Surrogate-model predictions

Calculations on a defect pair of a potassium interstitial and a substitutional sulfur atom in diamond (carbon) with ML-estimated HSE06 hybrid DFT (remark: shallow levels aren't counted) yield a (2+/3+) thermodynamic transition level above the valence band edge of 1 eV.